{"compound": "C11H14BrNO3", "space_group": "P21", "method": "ML-HSE06", "predicted E_gap [eV]": 4.74}
{"compound": "rhombohedral MgCN₂(011̄2)/tetragonal Bi₂O₂Se(103), coincidence cell 3", "method": "ML-r2SCAN+rVV10 with HSE06 band edges", "valence band offset E_v(MgCN₂) − E_v(Bi₂O₂Se) [eV]": -0.78}
{"compound": "Bi solute in Cu at 400 K", "method": "ML-r²SCAN", "Gibbs energy of GB segregation [eV]": -1.05}
{"compound": "ErH2 on SiGe(001)", "method": "ML-r²SCAN", "interfacial energy σ [J m-2]": 0.40}